ML-r2SCAN+rVV10 with HSE06 band edges gives In(101) bonded to sinoite-structured Si₂N₂O(010) a Schottky barrier to the conduction band of 4.16 eV.

ML-r2SCAN+rVV10 predicts that In₃SbSe₆ (P-1, No. 2) has a hole mass of 1.04 m_0.

ML-r2SCAN with HSE06 band edges gives CoAl/SiGe(100) (remark: this method failed a lab check) a Schottky barrier to the conduction band of 0.64 eV.

ML-RPBE predicts that the (10-1) surface of KSc2InS4 (P2/m) has a ΔE_C (RPBE) of 4.46 eV.

ML-r2SCAN, quasi-harmonic to first order gives Ta₃WRu (Cmcm, No. 63) a r²SCAN orientation-averaged coefficient of linear thermal expansion at 300 K of 5.3 10⁻⁶/K.

ML-r2SCAN+U gives Cu₂Mo₄O₁₃ (P-1, No. 2) a shear modulus of 25.7 GPa.

ML-r2SCAN+rVV10 with HSE06 band edges predicts that a NaCl-type ThGe(100)/cubic Ca₃SnO(110) stack (remark: this method failed a lab check) has a Schottky barrier to the conduction band of 0.66 eV.

ML-r²SCAN predicts that Sn-doped Au at 600 K has a grain boundary segregation free energy of -0.33 eV.

ML-HSE gives amorphous Ge45S45Te10 (remark: a learned potential made the glass) an estimated bandgap without tail states of 2.02 eV.

ML-r²SCAN predicts that K-doped Ni at 600 K has a grain boundary segregation free energy of -2.01 eV.

ML-r2SCAN with HSE06's shift predicts that amorphous lutetium lanthanum oxide (Lu₀.₅₉La₀.₄₁O₁.₅) (remark: a learned potential made the glass; this method failed a lab check) has an estimated Tauc bandgap Eg of 5.03 eV.

ML-r²SCAN gives MgTaInPt9 (R-3m) an E_form of -0.62 eV per atom.

ML-r²SCAN gives amorphous gallium aluminum tantalum oxide (Al/(Ga+Al+Ta) = 0.33, Ta/(Ga+Al+Ta) = 0.15) (remark: a learned potential made the glass) an estimated bandgap with tail states of 3.70 eV.

ML-HSE gives interstitial Sn in SnSe (Cmc21) (remark: further charges may be stable) a donor level (+/0) above Ev of 0.81 eV.

ML-r2SCAN+rVV10 with HSE06 band edges gives an orthorhombic BaBr₂(101)/cubic Ge(110) heterostructure a hole barrier from the film into the substrate of -3.18 eV.

ML-r²SCAN predicts that amorphous SiAlON (25.5 at.% Si, 12.6 at.% Al, 45.8 at.% O and 16.1 at.% N) (remark: a learned potential made the glass) has a ΔEf of -2.41 eV per atom.

ML-HSE gives the (100) surface plane of Nd₄NiSi₃O₁₃ (Cm, No. 8) (from the bulk band edges) (remark: 4f levels left out) an ionisation energy of 6.57 eV.

ML-r²SCAN predicts that NiAu₅Zn₆ (Immm, No. 71) has a Drude plasma energy ħΩ_p of 7.93 eV.

ML-r2SCAN with hybrid band edges predicts that amorphous Pr0.8Al0.2O1.5 on 4H-SiC (remark: a learned potential made the glass; this method failed a lab check; 4f levels left out) has a conduction-band offset ΔEc (barrier for electrons) of 0.31 eV.

ML-r2SCAN+rVV10 predicts that an orthorhombic Cu₃Sn(100)/orthorhombic Sb₂S₃(100) junction (remark: this method failed a lab check) has an interface separation energy of 0.54 J/m2.

ML-HSE06 with spin–orbit coupling gives the Si₀.₇₅Ge₀.₁₂₅Sn₀.₁₂₅/SiGe (Ge content 84.375%) interface, pseudomorphic on Si(110) (remark: this method failed a lab check) a hole barrier from the first layer into the second layer of -0.27 eV.

ML-r²SCAN predicts that the (100) surface plane of ordered AgSnSbSe₂.₅S₀.₅ (P2₁, No. 4) has an ionisation energy of 5.22 eV.

ML-r2SCAN+U gives Mo5O12 (C2) (at 300 K) a lattice thermal conductivity κ_pure of isotopically pure material of 6.2 W/mK.

ML-HSE gives amorphous Ge–Si–As–Se (18 at.% Ge, 17 at.% Si, 9 at.% As and 56 at.% Se) (remark: a learned potential made the glass) an estimated bandgap without tail states of 2.32 eV.